# Predictions of a model fitted to DFT for known or invented materials (not calculations)

- CsRbCd2Sb2 in C2/c: ML-r2SCAN+rVV10 shifted to the HSE06 gap birefringence at long wavelengths 0.7
- monoclinic Na3HBrCl in P21/m: ML-r2SCAN+rVV10 shifted to the HSE06 gap birefringence at long wavelengths 0.010
- orthorhombic YBi3O4I4 in Pmm2: ML-r2SCAN+rVV10 shifted to the HSE06 gap birefringence at long wavelengths 0.18
- monoclinic Ga7As3O18 in P2/m: ML-r2SCAN shifted to the HSE06 gap+SOC birefringence at long wavelengths 0.06
- tetragonal Ag2PoSnS4 in I-42m: ML-r2SCAN shifted to the HSE06 gap birefringence at long wavelengths 0.24
- triclinic HY(IO3)4 in P-1: ML-r2SCAN+rVV10 shifted to the HSE06 gap birefringence at long wavelengths 0.16
- triclinic C7H7N3S6 in P-1: ML-r2SCAN+rVV10 shifted to the HSE06 gap birefringence at long wavelengths 0.5
- monoclinic C5F4OS3 in P21/c: ML-r2SCAN+rVV10 shifted to the HSE06 gap birefringence at long wavelengths 0.4
- tetragonal Rb3PaF8 in I4/mmm: ML-r2SCAN shifted to the HSE06 gap+SOC birefringence at long wavelengths 0.003
- trigonal Sr3Mn2HfO9 in P-3m1: ML-r2SCAN+U shifted to the HSE06 gap birefringence at long wavelengths 0.003
- orthorhombic rubidium hexafluorouranate(IV) in Cmcm: ML-r2SCAN+U shifted to the HSE06 gap birefringence at long wavelengths 0.018
- tetragonal Na2MnSnSe4 in I-4: ML-r2SCAN+rVV10 shifted to the HSE06 gap birefringence at long wavelengths 0.06
- monoclinic C10H20O6 in P21: ML-r2SCAN+rVV10 shifted to the HSE06 gap birefringence at long wavelengths 0.026
- orthorhombic zinc diphosphide in Pna21: ML-r2SCAN shifted to the HSE06 gap birefringence at long wavelengths 0.09
- monoclinic Li2CdPuF8 in P2/m: ML-r2SCAN+rVV10 shifted to the HSE06 gap birefringence at long wavelengths 0.07
- monoclinic Tl2CoI4 in P21/m: ML-r2SCAN+U+rVV10 shifted to the HSE06 gap birefringence at long wavelengths 0.05